Formula  Symmetry  Functional  Transverse sound speed [km/s]
HfMoNb2  Immm  ML-r2SCAN  2.32